Surrogate-model predictions

At the ML-estimated HSE06 level, a N_i interstitial next to interstitial Na in monoclinic HfO2 (P21/c) shows a binding energy for N_i(+3) + Na_i(+1) → N_i–Na_i(+4) of -0.19 eV.
At the surrogate HSE06 level, S in place of one C atom paired with Zr substituting for Si in 4H-SiC shows a binding energy (attraction positive) for S_C(+2) + Zr_Si(0) → S_C–Zr_Si(+2) of 0.61 eV.
At the ML-predicted HSE06 level, Ta on Zr's site next to interstitial Li in Hf0.5Zr0.5O2 in hafnia's polar orthorhombic form, with Hf and Zr in alternate (001) planes (remark: shallow levels aren't counted) shows a transition level above valence band (+1/0) of 4.81 eV.
According to ML-predicted HSE06, an extra F atom between lattice sites immediately neighbouring Co at an interstitial site in wurtzite GaN (remark: shallow levels aren't counted) has a +1/0 ionization level above the VBM of 1.88 eV.
At the estimated HSE06 level, Au on C's site next to Pt on C's site in diamond (remark: shallow levels aren't counted) shows a 0/-1 ionization level above the VBM of 2.27 eV.
According to ML-HSE06, a single N interstitial in the first coordination shell of interstitial K in β-Ga2O3 (C2/m) has a binding energy (positive if they attract) (K_i(+1) + N_i(+1) → K_i–N_i(+2)) of -0.1 eV.
At the estimated HSE06 level, a nearest-neighbor pair of Y replacing an Al atom and Se in place of one O atom in sapphire (Al2O3) shows a binding energy (positive if they attract) (Se_O(+3) + Y_Al(+1) → Se_O–Y_Al(+4)) of 0.77 eV.
According to estimated r2SCAN, the Ge interstitial carrying total charge +2 in rutile SnO2 has a migration barrier of 0.97 eV.
At the ML-HSE06 level, Se replacing an O atom next to a Zr atom occupying a Si site in α-quartz SiO2 (remark: shallow levels aren't counted) shows a thermodynamic charge transition level (+3/+2) from the valence band of 0.7 eV.
According to surrogate HSE06, P on Si's site next to interstitial Be in diamond cubic Si (Fd-3m) has a pair binding energy at total charge +1 of 0.28 eV.
At the surrogate HSE06 level, a complex of germanium at a zirconium site and an extra, interstitial chlorine atom in monoclinic ZrO2 (remark: shallow levels aren't counted) shows a transition level above valence band (+2/+1) of 0.51 eV.